monolayer α-In2Se3 (tetrahedral In down) on an Al(111) electrode | ML-r2SCAN+rVV10 | unrelaxed work of separation W_sep 0.32 J/m2
BaSr2GaO4F in I4/mcm, #140, nitrogen-for-oxygen substitution (NO) | ML-hybrid DFT (HSE06) (remark: further charges may be stable) | transition level ε(1+/0) measured from the VBM 1.61 eV
glassy 55.9SiO2-18Na2O-19.9GeO2-6.2Al2O3 (mol%) | ML-r2SCAN+rVV10 (remark: a learned potential made the glass) | E_form -2.63 eV per atom
tungsten molybdenum silicide WMo2Si6 in C222, #21 | ML-DFT (r2SCAN) | modulus of rigidity (G) 175 GPa